body-centered cubic Ra(110) on an α-CaF2(111) substrate was studied in ML-r2SCAN+rVV10, where its dipole potential step across the interface equals 0.87 eV.
Within ML-r²SCAN, trigonal Li3Mg2ZnGa3F18 (space group P-31c) is found to have an estimated minimum direct band gap of 6.68 eV.